# Properties predicted by machine learning (not calculations)

crystal  symmetry  theory  result
PbSi3O8  P3221, No. 154  ML-r2SCAN  electronic dielectric permittivity εel (r2SCAN meta-GGA) 2.91
Mg4Ga11Ge4BN20  P1, No. 1  ML-r2SCAN  ion-clamped dielectric constant 5.12